Neural-network predictions for real and hypothetical materials.

## Ag3Sc2I9 (silver scandium iodide) [No. 2], 300 K
ML-r2SCAN+rVV10 results
frequency below which heat is carried (50%): 17 cm-1

## Sr5As4 (strontium arsenide) [No. 64], 300 K
ML-r2SCAN+rVV10 results
frequency below which heat is carried (50%): 39 cm-1

## sodium niobium oxide [No. 33], 300 K
ML-r²SCAN results
frequency below which heat is carried (50%): 90 cm-1

## magnesium germanium nitride [No. 122], 300 K
ML-r²SCAN results
frequency below which heat is carried (50%): 102 cm-1

## Rb8SnSb4 (rubidium tin antimonide) [No. 227], 300 K
ML-r2SCAN+rVV10 results
frequency below which heat is carried (50%): 19 cm-1

## Sr3Ni2Se5 (strontium nickel selenide) [No. 71], 300 K
ML-r2SCAN+U results
frequency below which heat is carried (50%): 53 cm-1

## Ca3MgO36P12Sr2 [No. 15], 300 K
ML-r2SCAN+U results
frequency below which heat is carried (50%): 49 cm-1

## Fr2LiAs (francium lithium arsenide) [No. 63], 300 K
ML-r2SCAN+rVV10 results
frequency below which heat is carried (50%): 27 cm-1

## ClNi3S8Se2Y [No. 59], 300 K
ML-r²SCAN results
frequency below which heat is carried (50%): 48 cm-1

## Sr2MnO3 (strontium manganese oxide) [No. 29], 300 K
ML-r²SCAN results
frequency below which heat is carried (50%): 57 cm-1

## CsBiO2 (cesium bismuth oxide) [No. 166], 300 K
ML-r2SCAN+rVV10 results
frequency below which heat is carried (50%): 50 cm-1

## Al2LaScSe10Sr4 [No. 18], 300 K
ML-r2SCAN+rVV10 results
frequency below which heat is carried (50%): 36 cm-1

## AuSc3O6 (gold scandium oxide) [No. 61], 300 K
ML-r²SCAN results
frequency below which heat is carried (50%): 65 cm-1

## S14Sb2SiY6 [No. 1], 300 K
ML-r²SCAN results
frequency below which heat is carried (50%): 35 cm-1

## Ag2KS3Sb [No. 2], 300 K
ML-r2SCAN+rVV10 results
frequency below which heat is carried (50%): 22 cm-1

## CsInTe2 [I-4m2], at 300 K
ML-r²SCAN results
frequency below which heat is carried (50%): 31 cm-1

## TlNiF3 (thallium nickel fluoride) [No. 221], 300 K
ML-r2SCAN+U results
frequency below which heat is carried (50%): 57 cm-1

## Ag2HgSe3SiTe [No. 8], 300 K
ML-r2SCAN+rVV10 results
frequency below which heat is carried (50%): 25 cm-1

## Dy2SSe2 [No. 1], 300 K
ML-r2SCAN+rVV10 results
frequency below which heat is carried (50%): 39 cm-1

## ordered In0.875Al0.125As [No. 5], 300 K
ML-r2SCAN+rVV10 results
frequency below which heat is carried (50%): 31 cm-1

## C6H4BrCu2N5 [No. 9], 300 K
ML-r²SCAN results
frequency below which heat is carried (50%): 39 cm-1

## Ag2CaSSe3Sn [No. 8], 300 K
ML-r2SCAN+rVV10 results
frequency below which heat is carried (50%): 29 cm-1

## Nd3Ga5Bi2S10O5 [C2/m], at 300 K
ML-r²SCAN results
frequency below which heat is carried (50%): 40 cm-1

## Al2GaTe3Se2 [C2/m], at 300 K
ML-r2SCAN+rVV10 results
frequency below which heat is carried (50%): 32 cm-1

## AgHgNiSe4Si [No. 82], 300 K
ML-r2SCAN+rVV10 results
frequency below which heat is carried (50%): 22 cm-1

## FrMnO4 (francium manganese oxide) [No. 63], 300 K
ML-r²SCAN results
frequency below which heat is carried (50%): 30 cm-1

## Mg3Sb2As4 [C2/c], at 300 K
ML-r²SCAN results
frequency below which heat is carried (50%): 33 cm-1

## Al2Ba2Mg2Se11Si2 [No. 148], 300 K
ML-r2SCAN+rVV10 results
frequency below which heat is carried (50%): 33 cm-1

## P2STe2 [No. 166], 300 K
ML-r2SCAN+rVV10 results
frequency below which heat is carried (50%): 46 cm-1

## IScSe [No. 15], 300 K
ML-r2SCAN+rVV10 results
frequency below which heat is carried (50%): 41 cm-1

## Ba2MgP2 [Cmc21], at 300 K
ML-r2SCAN+rVV10 results
frequency below which heat is carried (50%): 38 cm-1

## KScW2O8 [C2/c], at 300 K
ML-r²SCAN results
frequency below which heat is carried (50%): 58 cm-1